Estimated by a model fitted to DFT

monoclinic HfO<sub>2</sub>, F substituting for O paired with P substituting for Hf
functional: ML-estimated HSE06
binding energy E<sub>b</sub> (> 0 is attractive) for Fermi level in the middle of the gap: 0.23 eV

alpha-quartz O<sub>2</sub>Si, N substituting for O paired with an O interstitial
functional: ML-estimated HSE06
binding energy E<sub>b</sub> (> 0 is attractive) for (N<sub>O</sub>-O<sub>i</sub>)<sup>3-</sup> from N<sub>O</sub><sup>-</sup> + O<sub>i</sub><sup>2-</sup>: -1.53 eV

alpha-Al<sub>2</sub>O<sub>3</sub>, S substituting for O paired with an Al vacancy defect
functional: estimated HSE06
binding energy E<sub>b</sub> (> 0 is attractive) for (S<sub>O</sub>-Vac<sub>Al</sub>)<sup>4+</sup> from S<sub>O</sub><sup>2+</sup> + Vac<sub>Al</sub><sup>2+</sup>: 6.74 eV